Machine-learning estimates, not calculations

With surrogate HSE, we obtain for a defect pair of tungsten-site rhenium and a vanadium interstitial defect in 2H-tungsten(IV) selenide a pairing energy for Re_W^{×} + vanadium_i^{•} → (Re_W-vanadium_i)^{•} (energy cost of separating the pair) of 0.68 eV. With estimated HSE, we obtain for a Fe_Al-Cu_i pair in α-aluminum(III) oxide a pairing energy for Fe_Al^{×} + Cu_i^{•} → (Fe_Al-Cu_i)^{•} (energy cost of separating the pair) of 0.54 eV. With surrogate HSE, we obtain for an I_O-La_Zr pair in monoclinic zirconium(IV) oxide (space group P21/c, no. 14) a pairing energy for I_O′ + La_Zr′ → (I_O-La_Zr)′′ (energy cost of separating the pair) of 0.55 eV. With surrogate HSE, we obtain for an Y_Ga-Li_i pair in hexagonal gallium mononitride a pairing energy for Y_Ga^{×} + Li_i^{•} → (Y_Ga-Li_i)^{•} (energy cost of separating the pair) of 0.11 eV. Calculations on a Ca_Cu-Sr_Cu pair in cuprite (red copper oxide) with estimated HSE yield a pairing energy for Ca_Cu^{•} + Sr_Cu^{•} → (Ca_Cu-Sr_Cu)^{••} (energy cost of separating the pair) of -0.15 eV. Calculations on a Sr_Zn-Va_Se pair in sphalerite zinc monoselenide with ML-predicted HSE yield a pairing energy for Sr_Zn^{×} + Va_Se^{×} → (Sr_Zn-Va_Se)^{×} (energy cost of separating the pair) of 0.77 eV. With estimated HSE, we obtain for a Mg_Si-Te_N pair in beta-trisilicon tetranitride (space group P63/m, no. 176) a pairing energy for Mg_Si′′ + Te_N′ → (Mg_Si-Te_N)′′′ (energy cost of separating the pair) of -0.24 eV. Calculations on a Ta_Zr-Va_Zr pair in HfZrO4 (hafnium zirconate) (space group Pc, no. 7) (an ordered alloy) with estimated HSE yield a pairing energy for Ta_Zr^{•} + Va_Zr′ → (Ta_Zr-Va_Zr)^{×} (energy cost of separating the pair) of 0.42 eV. With ML-HSE, we obtain for Ti on Hf's site next to interstitial Mn in HfO2 (space group Pca21) a pairing energy for Ti_Hf^{×} + Mn_i^{••} → (Ti_Hf-Mn_i)^{••} (energy cost of separating the pair) of 0.58 eV. Calculations on an Al_In-Be_In pair in ZB indium monophosphide with ML-predicted HSE yield a pairing energy for Al_In^{×} + Be_In′ → (Al_In-Be_In)′ (energy cost of separating the pair) of -0.06 eV. With ML-HSE, we obtain for a Mn_La-Va_La pair in hexagonal lanthanum sesquioxide (space group P-3m1, no. 164) a pairing energy for Mn_La^{×} + Va_La′′′ → (Mn_La-Va_La)′′′ (energy cost of separating the pair) of 0.4 eV. Calculations on C on Ge's site next to interstitial vanadium (V, which isn't a vacancy) in diamond-cubic Ge (space group Fd-3m) with surrogate HSE yield a pairing energy for EF at the VBM (energy cost of separating the pair) of 0.14 eV. With ML-HSE, we obtain for a S_O-N_i pair in monoclinic gallium sesquioxide a pairing energy for S_O^{••} + N_i^{•} → (S_O-N_i)^{•••} (energy cost of separating the pair) of 0.53 eV. Calculations on a Re_C-C_i pair in diamond (carbon) with ML-HSE yield a pairing energy for Re_C^{•} + C_i^{×} → (Re_C-C_i)^{•} (energy cost of separating the pair) of 5.14 eV. Calculations on a P_O-Re_Si pair in zircon-type ZrSiO4 with ML-HSE yield a pairing energy for P_O′ + Re_Si^{×} → (P_O-Re_Si)′ (energy cost of separating the pair) of 0.94 eV. With ML-HSE, we obtain for a Ca_Al-O_i pair in 2H-aluminium nitride a pairing energy for Ca_Al′ + O_i′′ → (Ca_Al-O_i)′′′ (energy cost of separating the pair) of -0.41 eV. Calculations on Ta on B's site next to interstitial Cr in cubic BAs (space group F-43m) with surrogate HSE yield a pairing energy for EF at the VBM (energy cost of separating the pair) of -0.43 eV. With ML-estimated HSE, we obtain for an As_Zn-P_O pair in zincite (zinc monoxide) a pairing energy for As_Zn^{•} + P_O′ → (As_Zn-P_O)^{×} (energy cost of separating the pair) of 1.46 eV. With ML-predicted HSE, we obtain for a Cu_i-H_i pair in 4H-carborundum a pairing energy for Cu_i^{•} + H_i′ → (Cu_i-H_i)^{×} (energy cost of separating the pair) of 1.19 eV. Calculations on F on Si's site next to interstitial Cu in diamond cubic Si (space group Fd-3m) with ML-estimated HSE yield a pairing energy for F_Si′ + Cu_i^{×} → (F_Si-Cu_i)′ (energy cost of separating the pair) of 1.67 eV. With surrogate HSE, we obtain for Si on S's site next to Sr on W's site in 2H-WS2 (space group P63/mmc) a pairing energy for Si_S^{×} + Sr_W′′ → (Si_S-Sr_W)′′ (energy cost of separating the pair) of 0.33 eV. With estimated HSE, we obtain for an As_Ti-Mg_Ti pair in anatase (titanium(IV) oxide) a pairing energy for As_Ti^{•} + Mg_Ti^{•} → (As_Ti-Mg_Ti)^{••} (energy cost of separating the pair) of 0.34 eV. With ML-HSE, we obtain for a Va_O-Mn_i pair in rutile germanium(IV) oxide a pairing energy for Va_O^{×} + Mn_i^{×} → (Va_O-Mn_i)^{×} (energy cost of separating the pair) of 1.49 eV. Calculations on a Hf_Y-S_O pair in cubic yttrium sesquioxide (space group Ia-3, no. 206) with ML-predicted HSE yield a pairing energy for Hf_Y^{×} + S_O^{×} → (Hf_Y-S_O)^{×} (energy cost of separating the pair) of 0.56 eV.